Machine-learning estimates, not calculations

Calculations on Bi(0001) on C-ended Ti3AlC(111) (antiperovskite structure) with surrogate r2SCAN+rVV10 (remark: this method has passed no lab check, and failed one on pairs that react) yield a work of separation W_sep of 1.1 J/m2.